formula; space group; method; direction-averaged coefficient of linear thermal expansion (CLTE) at 300 K [10⁻⁶/K]
CaLa3Ti4Se14; I-42m; ML-r2SCAN+rVV10; 13.1
AlGa7As4N4; P-3; ML-r2SCAN+rVV10; 5.5